| Compound | Space group | System | Functional | Remark | Result |
|---|---|---|---|---|---|
| HfTi3Fe2Co6Se16 | P-1 | - | ML-r²SCAN+rVV10 | - | formation energy from the elements -0.72 eV/atom |
| Sn3Ge4PbSe12 | P-62m | - | ML-r2SCAN | - | static dielectric constant 18.1 |
| Li2Sr29Sn2Te32 | P-4m2 | - | ML-r2SCAN | - | predicted band-gap energy 1.23 eV |
| (2 1 0) HfMgSi surface | Pnma | - | ML-RPBE | - | N adsorption energy (RPBE) -1.58 eV |
| Mg5TeSe3S | P-1 | - | ML-r²SCAN, over all directions | - | conduction-band effective mass 0.29 mₑ |
| β-Al1.5In0.5O3/β-Al0.75Ga1.25O3 on β-Al0.25Ga1.75O3(010) | - | - | an ML model of a dielectric-dependent hybrid with spin–orbit coupling | this method failed a lab check | conduction band offset ΔEc (positive if lower in the first layer) 0.01 eV |
| RbAgO(SO4)2 | P212121 | - | ML-r2SCAN | - | shear elastic modulus 8.1 GPa |
| CaSiAs2 | P21/c | interstitial As | ML-HSE06 | further charges may be stable | ε(1+/0) − Ev 0.50 eV |